ML-r2SCAN meta-GGA gives Ba8LaGe2Bi4 (P-6c2) a plasma frequency ωp of 0.78 eV.

ML-r2SCAN+rVV10 with HSE06 band edges gives the α-Al(100)/trigonal CaMg2Sb2(0001) interface (remark: this method failed a lab check) an n-type barrier height of 0.84 eV.

ML-r2SCAN meta-GGA predicts that Na3LiHf2Se3O3 (C2/m) has a static k value of 16.7.

ML-r2SCAN+rVV10 with HSE06 band edges gives ZnTiO3(10−14) with a Pd(001) overlayer an n-type barrier height of 1.86 eV.